Surrogate-model predictions

estimated r2SCAN+rVV10 run on Fm-3m Fe3Al (100) deposited on Fm-3m PmPo (100) finished: ideal work of separation = 2.01 J/m^2
estimated r2SCAN+rVV10 run on P6_3/mmc Ru (10-10) deposited on Fm-3m Na2Te (110) (remark: this method failed a lab check: work of separation) finished: ideal work of separation = 1.49 J/m^2
estimated r2SCAN+rVV10 run on Fm-3m TaN(100) on Pbca ZnSb(010) (remark: this method failed a lab check: work of separation) finished: ideal work of separation = 1.27 J/m^2
estimated r2SCAN+rVV10 run on I4/mcm Zr2Si (001) deposited on P6_3/mmc WS2 (0001) (remark: this method failed a lab check: work of separation) finished: ideal work of separation = 1.74 J/m^2
estimated r2SCAN+rVV10 run on I4/mmm In(110) on I4/mmm Ca4P2O(001) (remark: this method failed a lab check: work of separation) finished: ideal work of separation = 0.8 J/m^2
estimated r2SCAN+rVV10 run on Fd-3m NdMg2 (111) deposited on R-3c LaAlO3 (0001) (remark: this method failed a lab check: work of separation) finished: ideal work of separation = 1.43 J/m^2
estimated r2SCAN+rVV10 run on Cmcm CaSO4 (100) deposited on I4/mmm La2O2Te (101) finished: ideal work of separation = 0.54 J/m^2
estimated r2SCAN+rVV10 run on P3121 IrGe4(10-11) on P-4m2 InGaAs2(100) [zincblende (110)] (remark: this method failed a lab check: work of separation) finished: ideal work of separation = 0.99 J/m^2
estimated r2SCAN+rVV10 run on C2/c Ta6S (001) deposited on Pnma NiGe (101) finished: ideal work of separation = 4.72 J/m^2
estimated r2SCAN+rVV10 run on I4/mcm Hf2Si (001) deposited on Fm-3m YP (100) finished: ideal work of separation = 2.61 J/m^2
estimated r2SCAN+rVV10 run on Fm-3m Cu (100) deposited on Pm-3n Cr3Si (110) finished: ideal work of separation = 4.1 J/m^2
estimated r2SCAN+rVV10 run on Pnma PtSi (011) deposited on P6_3/mmc ScAl3C3 (0001) (remark: this method failed a lab check: work of separation) finished: ideal work of separation = 3.66 J/m^2
estimated r2SCAN+rVV10 run on Fddd TiSi2(010) on P-3m1 Mg3Sb2(10-11) (remark: this method failed a lab check: work of separation) finished: ideal work of separation = 1.19 J/m^2
estimated r2SCAN+rVV10 run on I-42d CuGaSe2 (110) deposited on R3m RbIO3 (11-20) finished: ideal work of separation = 0.5 J/m^2
estimated r2SCAN+rVV10 run on Cmcm TaB (001) deposited on I4/mmm Sr4As2O (001) (remark: this method failed a lab check: work of separation) finished: ideal work of separation = 1.21 J/m^2
estimated r2SCAN+rVV10 run on F-43m InP (110) deposited on Fm-3m Cs2PtCl6 (110) finished: ideal work of separation = 0.25 J/m^2